# Properties predicted by machine learning (not first-principles results)

## Ti2Pt9Sn in P-3m1
ML-r2SCAN meta-GGA results
shear modulus: 92 GPa

## orthorhombic gadolinium palladium oxide (Gd2PdO5) in No. 62
ML-r2SCAN meta-GGA results
shear modulus: 65 GPa